Neural-network predictions (not calculations)

Task: estimate the ML-r2SCAN result for cubic In7Sb4Te8O7 (Pm-3n).
Answer: intensity reflection coefficient at 633 nm 38.9 %

Q: What does ML-r2SCAN give for Ca4ScAl5 (P4/mmm)?
A: The intensity reflection coefficient at 633 nm is 57.8 %.

Task: estimate the ML-r2SCAN result for TiGa15Sn6Pt2 (I-4m2).
Answer: intensity reflection coefficient at 633 nm 68.9 %

Task: estimate the ML-r2SCAN result for tetragonal YCu4Ge2 (P42/mnm).
Answer: intensity reflection coefficient at 633 nm 53.3 %

Q: What does ML-r2SCAN give for rhombohedral Ba3Ni7As2 (R-3m)?
A: The intensity reflection coefficient at 633 nm is 47.8 %.

Task: estimate the ML-r2SCAN result for orthorhombic Y4Pd3Ga (Pmm2).
Answer: intensity reflection coefficient at 633 nm 55.6 %

Task: estimate the ML-r2SCAN result for Al4Pd2MnAg (R-3m).
Answer: intensity reflection coefficient at 633 nm 53.1 %

Q: What does ML-r2SCAN give for tetragonal TaNbNiAg (P4mm)?
A: The intensity reflection coefficient at 633 nm is 57.4 %.

Task: estimate the ML-r2SCAN result for La4RuIr (Cmmm).
Answer: intensity reflection coefficient at 633 nm 52.9 %

Q: What does ML-r2SCAN give for orthorhombic V12RuGe3 (Pmmm)?
A: The intensity reflection coefficient at 633 nm is 64.1 %.

Task: estimate the ML-r2SCAN result for orthorhombic ScZr2Ge (Cmcm).
Answer: intensity reflection coefficient at 633 nm 53.3 %

Task: estimate the ML-r2SCAN result for Hf5Mg16Zn6InPt3 (Cmmm).
Answer: intensity reflection coefficient at 633 nm 63.2 %

Task: estimate the ML-r2SCAN result for rhombohedral Cd3Ni2Co7 (R-3m).
Answer: intensity reflection coefficient at 633 nm 64.1 %

Q: What does ML-r2SCAN give for cubic NbRu2Zn (Fm-3m)?
A: The intensity reflection coefficient at 633 nm is 54.4 %.

Task: estimate the ML-r2SCAN result for orthorhombic CoGePt4 (Immm).
Answer: intensity reflection coefficient at 633 nm 62.4 %

Q: What does ML-r2SCAN give for cubic Sc4CuMn3O12 (Im-3m)?
A: The intensity reflection coefficient at 633 nm is 15.3 %.

Task: estimate the ML-r2SCAN result for trigonal Al2Cu6Ni3Pt (P-3).
Answer: intensity reflection coefficient at 633 nm 62.8 %

Q: What does ML-r2SCAN give for hexagonal Ba2CaGa6 (P6/mmm)?
A: The intensity reflection coefficient at 633 nm is 42.4 %.

Q: What does ML-r2SCAN give for tetragonal ZrNi9In2 (P4/mmm)?
A: The intensity reflection coefficient at 633 nm is 67.2 %.

Q: What does ML-r2SCAN give for cubic Sn3As (Pm-3m)?
A: The intensity reflection coefficient at 633 nm is 85.0 %.

Task: estimate the ML-r2SCAN result for MnGa3Al2 (P4/mmm).
Answer: intensity reflection coefficient at 633 nm 69.3 %

Q: What does ML-r2SCAN give for rhombohedral LaFe3Pt6Rh2 (R3)?
A: The intensity reflection coefficient at 633 nm is 62.7 %.

Q: What does ML-r2SCAN give for Nb2Rh9Ga (P4/mmm)?
A: The intensity reflection coefficient at 633 nm is 63.2 %.

Q: What does ML-r2SCAN give for cubic MgScCoZn (F-43m)?
A: The intensity reflection coefficient at 633 nm is 53.0 %.

Task: estimate the ML-r2SCAN result for orthorhombic Sr2YPdO6 (Imm2).
Answer: intensity reflection coefficient at 633 nm 14.5 %

Q: What does ML-r2SCAN give for monoclinic Ga2Fe2Ni5Rh2 (C2/m)?
A: The intensity reflection coefficient at 633 nm is 62.8 %.

Task: estimate the ML-r2SCAN result for tetragonal Ba2Mg4PtIn3 (P-4m2).
Answer: intensity reflection coefficient at 633 nm 58.4 %

Task: estimate the ML-r2SCAN result for Zr8TaMn2Nb3W4 (P4mm).
Answer: intensity reflection coefficient at 633 nm 58.5 %

Q: What does ML-r2SCAN give for orthorhombic Y3Au2In2 (Cmmm)?
A: The intensity reflection coefficient at 633 nm is 52.8 %.

Q: What does ML-r2SCAN give for rhombohedral Bi6O8F (R-3)?
A: The intensity reflection coefficient at 633 nm is 13.4 %.

Q: What does ML-r2SCAN give for tetragonal CaSc3Cu2 (P4/mmm)?
A: The intensity reflection coefficient at 633 nm is 57.6 %.

Q: What does ML-r2SCAN give for Sn3NPt2Zn2Al (Amm2)?
A: The intensity reflection coefficient at 633 nm is 53.2 %.